# Predictions of a model fitted to DFT

According to ML-HSE06, CuC8H16S4Br [I4] has an estimated bandgap energy of 3.97 eV. At the ML-HSE06 level, Ce$_4$PuGa$_2$Se$_5$O$_{10}$ [Cc, no. 9] shows an estimated bandgap energy of 0.65 eV. At the ML-evGW0 level, Ga2NAs [Pmn21] shows an estimated bandgap energy of 1.02 eV. According to ML-G0W0 with spin-orbit coupling, Rb$_2$Sc$_2$SnPoMo$_2$O$_{12}$ [P2$_1$/c, no. 14] has an estimated bandgap energy of 2.55 eV. According to ML-HSE06, the scandium cobalt palladium silicide ScCoPdSi$_2$ [Cmmm, no. 65] has an estimated bandgap energy of 0.00 eV. According to ML-HSE06 with spin-orbit coupling, the Pt-Sn compound Pt$_5$Sn$_3$ [P-43m, no. 215] has an estimated bandgap energy of 0.00 eV. According to ML-HSE06, Ac$_3$GaSn$_3$GeO$_{14}$ [Cmc2$_1$, no. 36] has an estimated bandgap energy of 3.78 eV. At the ML-HSE06 level, Sb(SH)S [Pnma, no. 62] shows an estimated bandgap energy of 2.48 eV. According to ML-HSE06, KRbNa$_2$Te$_2$O$_6$ [P-3, no. 147] has an estimated bandgap energy of 4.70 eV. At the ML-HSE06 level, the potassium lanthanum indium selenide KLa$_2$InSe$_5$ [I4/mcm, no. 140] shows an estimated bandgap energy of 1.78 eV. At the ML-DD-r2SCANH with spin-orbit coupling level, CaMnSiS4 [Cmcm] shows an estimated bandgap energy of 3.53 eV. According to ML-HSE06, Ca$_2$Ag$_2$SbAs [P-6m2, no. 187] has an estimated bandgap energy of 0.12 eV. At the ML-HSE06 level, Ba$_3$SbO$_6$ [Pmna, no. 53] shows an estimated bandgap energy of 0.05 eV. At the ML-HSE06 level, the potassium sodium iron oxide K$_2$Na$_2$FeO$_4$ [C2/m, no. 12] shows an estimated bandgap energy of 2.38 eV. According to ML-HSE06, Cu2NiPb3(PO4)6 [P1] has an estimated bandgap energy of 1.78 eV. At the ML-HSE06 level, FeB$_2$Sr$_4$H$_2$ [Pnnm, no. 58] shows an estimated bandgap energy of 0.10 eV.